Estimates, from a fitted model

Each compound, then its ML-estimated volume per atom [Å^3]
Li2NdAg4FO4 is 13.7
KAgCl2 is 25
K2In2HAs2O10 is 14.2
Nd16Ag3Al10 is 26
Sr3GeCl2O4 is 18.7
Cs2RbFeSb6C6 (space group P21/c) is 29
Zr2Au4C5 is 14.6
DyNO4 is 12.1
Pb0.3Eu0.7Se is 29
SrTiGe2O7 is 13.2
KSmW2O8 is 13.6
Co2PO4F is 11.2
PrCo2ClO4 is 14.0
LiNaCuSi4O10 is 12.1
Ni3WS6 is 17.0
Rb2HoTlS3 is 30